{"formula": "melt-quenched amorphous Ge22Se41Te37", "xc": "ML-r²SCAN+rVV10", "remark": "a learned potential made the glass", "material density [g cm⁻³]": 4.79}
{"formula": "a-C8Fe55Mo23P14", "xc": "ML-r²SCAN", "remark": "a learned potential made the glass", "material density [g cm⁻³]": 7.81}